# Predictions of a model fitted to DFT for possibly hypothetical materials

Calculations on Zn4Co3W3O16 (space group P-1) (at 300 K) with ML-r2SCAN+U yield a κph ∥ c of 3.48 W m-1 K-1. With ML-DFT (r2SCAN), we obtain for CsIn5S8 (space group C2/m) (at 300 K) a κph ∥ c of 0.59 W m-1 K-1. Calculations on Bi2In4Te9 (space group P21/m) (at 300 K) with ML-r2SCAN+rVV10 yield a κph ∥ c of 0.334 W m-1 K-1. Calculations on BaBiGaO4 (space group P21/m) (at 300 K) with ML-DFT (r2SCAN) yield a κph ∥ c of 1.15 W m-1 K-1.